Predictions of a model fitted to DFT for possibly hypothetical materials (not calculations)

Task: estimate the ML-r²SCAN result for TaEu₂SbO₈ [Imm2, no. 44] (temperature: 300 K).
Answer: median lifetime (heat carriers) 6.4 ps